A fitted model's guesses for real and hypothetical materials (not calculations).

ML-r²SCAN run on a-SiO2/a-HfO2 (oxide layer: 75% Sm + 25% Nb) (remark: a learned potential made the glass; this method failed a lab check; the HfO2 is largely crystalline) finished: shift in threshold voltage = -0.357 V